Machine-learning estimates, not calculations

Task: estimate the ML-r²SCAN+rVV10 result for Sc(0001) on PdSi(111) (MnP structure) (remark: this method has passed no lab check, and failed one on pairs that react).
Answer: work of separation 3.58 J/m²

Task: estimate the ML-r²SCAN+rVV10 result for a P6₃/mmc AlTi₄N₃(0001)/Pnnm InS(101) junction (remark: this method failed a lab check: work of separation).
Answer: work of separation 3.41 J/m²

Task: estimate the ML-r²SCAN+rVV10 result for P6222 NbSi2(10-10) on Fm-3m Pt(111).
Answer: work of separation 4.54 J/m²

Task: estimate the ML-r²SCAN+rVV10 result for a P6₃/mmc Ti₂GaC(101̄0)/F4̄3m GaN(110) junction (remark: this method failed a lab check: work of separation).
Answer: work of separation 2.56 J/m²

Q: What does ML-r²SCAN+rVV10 give for Pb(111) on HfSiO4(100) (zircon structure) (remark: this method failed a lab check: a work of adhesion's change between two substrates)?
A: The work of separation is 0.39 J/m².

Q: What does ML-r²SCAN+rVV10 give for a Pnnm CaBr₂(110)/Pnma SrCO₃(001) junction?
A: The work of separation is 0.26 J/m².

Q: What does ML-r²SCAN+rVV10 give for Cd(0001)/CaWO₄(001) (remark: this method failed a lab check: a work of adhesion's change between two substrates)?
A: The work of separation is 0.36 J/m².

Q: What does ML-r²SCAN+rVV10 give for an Im3̄m Mo(111)/P3̄m1 Sc₂C(0001) junction?
A: The work of separation is 3.01 J/m².